Estimates, from a fitted model

The ML-estimated shear modulus μ shown by AlSiIr2 is 90 GPa. The ML-estimated shear modulus μ shown by Te(SO4)2 is 18 GPa.